Approximate values from a learned model for known or invented materials (not calculations).

When hexagonal W7Se6S8 (P-62c) is calculated with ML-DFT-r2SCAN, the compression modulus is 43.3 GPa. When ZnTe/Si1−xGex (x = 0.03125) grown on Ge(110) is calculated with ML-HSE06 + SOC (remark: this method failed a lab check), the conduction band offset of the second layer with respect to the first layer is -0.64 eV. When orthorhombic MnFeRu2 (Pmm2) is calculated with ML-DFT-r2SCAN, the Drude plasma frequency is 3.54 eV. When GeS2 (P21/c) is calculated with ML-DFT-r2SCAN, the compression modulus is 11.9 GPa. When I4/mmm Sr2TiO4(001) grown on Fd-3m Si(100) is calculated with ML-r2SCAN+rVV10 with HSE06 band edges, the valence band offset of the film with respect to the substrate is -3.14 eV. We ran ML-DFT-r2SCAN on tetragonal TaMo2Be2 (P4/mbm) and found that its Drude plasma frequency is 4.05 eV. When tetragonal La2Pt4SnSb3 (P-4m2) is calculated with ML-DFT-r2SCAN, the estimated bandgap is 0.00 eV. When orthorhombic ordered InAg2BSe2.4S1.6 (P212121) is calculated with ML-DFT-HSE06, the ε∞ is 6.33. When tetragonal Mg2ThGe8O20 (I422) is calculated with ML-DFT-r2SCAN, the estimated bandgap is 3.89 eV. When the PdSn4/4H-SiC(0001) contact is calculated with ML-r2SCAN with HSE06 band edges (remark: this method failed a lab check), the Schottky barrier to the conduction band is 1.44 eV. We ran ML-r2SCAN+rVV10 with HSE06 band edges on I4/mmm VNi3(101) on I-42m Cu2CdGeTe4(110) (remark: this method failed a lab check) and found that its Schottky barrier to the conduction band is 0.20 eV. We ran ML-r2SCAN+rVV10 on I4/mmm NbPd3(001) with a Fm-3m KI(110) overlayer (remark: this method failed a lab check) and found that its separation work is 0.92 J/m2. We ran ML-r2SCAN+U on triclinic CuCoBiO4 (P-1) and found that its average electron effective mass is 5.6 m₀. We ran ML-DFT-r2SCAN on rhombohedral ordered ZnIn1.5Ga2.5S7 (R3) and found that its average lattice thermal conductivity κL at 300 K without isotope scattering (Boltzmann transport equation, r2SCAN) is 4.6 W m-1 K-1. We ran ML-r2SCAN+rVV10 on Y-Zr-B-O glass (cation ratio Y:Zr:B = 81:12:7) (remark: a learned potential made the glass) and found that its elastic modulus (E) is 114 GPa. We ran ML-r2SCAN+rVV10 on amorphous Hf60Sc30Al10 oxide (remark: a learned potential made the glass) and found that its energy of formation ΔEf is -3.72 eV/atom. We ran ML-DFT-r2SCAN on the (111) facet of tetragonal Ba2ZrCu2Si3S12 (I4/mcm) and found that its surface energy σ is 0.34 J/m2. We ran ML-DFT-r2SCAN on an isolated Ti solute atom in cubic W (Im-3m) and found that its solution energy relative to the elemental solute is -0.75 eV. We ran ML-DFT-HSE06 on a native oxygen interstitial (O_i) in tetragonal AlPO4 (I41/amd) (remark: further charges may be stable) and found that its (-1/0) defect level above the top of the valence band is 3.70 eV. When hexagonal Nb3Fe3ZnSi2 (P-6) is calculated with ML-DFT-r2SCAN, the estimated bandgap is 0.00 eV. We ran ML-DFT-r2SCAN on a neutral germanium monovacancy (VGe) in orthorhombic Ti6MnGe (Cmc21) (Ge-rich) and found that its formation energy E_f is 3.75 eV. We ran ML-BEEF-vdW, on RPBE's structures on the (131) facet of orthorhombic SiGa2 (Cmcm) and found that its BEEF-vdW hydrogen adsorption energy E_ads is 0.04 eV. When triclinic U3Al2Fe2Co15 (P-1) is calculated with ML-DFT-r2SCAN, the compression modulus is 158 GPa. We ran ML-DFT-r2SCAN on the (0001) surface of Ca3(BO3)2 (R-3c) and found that its VBM depth below vacuum is 5.47 eV.